According to ML-r²SCAN+rVV10 with HSE06 band edges, S vacancy in In7OsAs8S32 (space group C2) (remark: further charges may be stable) has an E(0/-) - E_VBM of 1.42 eV.
At the ML-r²SCAN level, a (111)-oriented surface of Fe2W3Re (space group P4_332) shows a specific surface energy of 3.29 J/m^2.
According to ML-HSE06, NbTcS4 (space group Pm) has an estimated bandgap energy of 0.97 eV.
At the ML-r²SCAN level, HfZnNi2 (space group R-3) shows an electrical resistivity at 300 K of 40.6 μΩ cm.
According to ML-r²SCAN+rVV10, Tl(0001) on In2O3(01−12) (corundum structure) (remark: this method failed a lab check) has a work of separation W_sep of 1.06 J/m^2.
According to ML-r²SCAN+rVV10, amorphous Ti76Bi16Ge8 oxide (remark: a learned potential made the glass) has a per-atom formation energy of -2.91 eV per atom.
At the ML-r²SCAN with HSE06 band edges level, P on O's site in MgCO3 (space group R-3c) (remark: further charges may be stable) shows an E(0/-) - E_VBM of 4.38 eV.
At the ML-r²SCAN+rVV10 level, Ag2MgSnSe4 (space group Pmn2_1) shows an estimated bandgap energy of 0.60 eV.
At the ML-r²SCAN+rVV10 level, Na2ICl (space group R-3m) shows a hole effective mass of 1.83 m0.
According to ML-r²SCAN, a (110)-oriented surface of Ba3AmZrP2PtO14 (space group P-1) has a specific surface energy of 0.71 J/m^2.
According to ML-r²SCAN+rVV10 with HSE06 band edges, the CaO (100)/InP (110) interface has a VBO (CaO relative to InP) of -1.46 eV.
According to ML-r²SCAN, AlSiCN (space group Pmn2_1) has a G-modulus of 161 GPa.
At the ML-r²SCAN+rVV10 with HSE06 band edges level, monolayer SnS2 on a NbN (100) electrode (remark: this method failed a lab check) shows a Schottky barrier height for electrons of 0.23 eV.
At the ML-r²SCAN+rVV10 with HSE06 band edges level, Sb (0001) in contact with LaOBr (001) shows a Schottky barrier height for electrons of 1.75 eV.
At the ML model of a dielectric-dependent hybrid+SOC level, Sr0.5Pb0.5SnO3/YScO3 on K0.5Ag0.5Ta0.25Nb0.75O3(001) (remark: this method failed a lab check) shows a CBO (YScO3 relative to Sr0.5Pb0.5SnO3) of 2.86 eV.
According to ML-r²SCAN, FrBe2(AlO3)F2 (space group R32) has a hole effective mass of 3.21 m0.
At the ML-r²SCAN level, TiMoNi6 (space group Pmm2) shows a G-modulus of 89 GPa.
According to ML-r²SCAN+rVV10, Pb (111) in contact with corundum-structured In2O3 (01−12) (remark: this method failed a lab check) has a work of separation W_sep of 1.03 J/m^2.
At the ML-HSE06 level, CsScPuS5 (space group Cmcm) shows an estimated bandgap energy of 1.12 eV.
At the ML-r²SCAN with HSE06 band edges level, an arsenic-on-vanadium antisite in Pb2VO2(AsO4) (space group P-1) (at the chemical potential limit most favorable to the defect) (remark: further charges may be stable) shows a formation energy with the Fermi level at midgap of 0.32 eV.
At the ML-r²SCAN+U level, a (112)-oriented surface of NiCrO4 (nickel(II) chromate) (space group Cmcm) shows a specific surface energy of 0.66 J/m^2.
According to ML-HSE06, on the structure from r²SCAN, EuCd2Au3O8 (space group P6_3) has an electronic contribution to the relative permittivity at the HSE06 level of 5.05.
At the ML-r²SCAN level, Ni13In5 (space group C2/m) shows a Drude plasma frequency of 3.31 eV.
According to ML-r²SCAN, HfAuGe4 (space group P6/mmm) has an estimated bandgap energy of 0.00 eV.
At the ML-r²SCAN level, BPdIr2O6 (space group Cmmm) shows a formation energy per atom of -1.12 eV per atom.
According to ML-r²SCAN, the (011) surface of Mg2NbN3 (space group Fddd) has a specific surface energy of 1.45 J/m^2.
At the ML-r²SCAN level, a crystalline Hf3WN4/Al2O3 stack, with 2 interfacial O atoms per nm² (remark: a learned potential made the glass) shows an unrelaxed W_ad of 3.74 J/m^2.
At the ML-r²SCAN level, a TiBe/HfO2 stack (remark: a learned potential made the glass; this method failed a lab check) shows a Φ_m,eff of 3.61 eV.
According to ML-r²SCAN, the dilute limit of Cu doping in La (lanthanum metal) (space group Fm-3m) has a dissolution energy from the elemental solute of 0.47 eV.
According to ML-r²SCAN, In and Mg on each other's sites in Y2MgIn (space group P4/mmm) (charge: 0) has an E_f (close antisite pair) of 0.25 eV.
According to ML-r²SCAN, the Cu(Bi) alloy at 450 K has a free energy of solute segregation to grain boundaries of -1.05 eV.
At the ML-r²SCAN level, Ra2CaCu6Ag12Sb12 (space group P4/mmm) shows a Drude plasma frequency of 3.77 eV.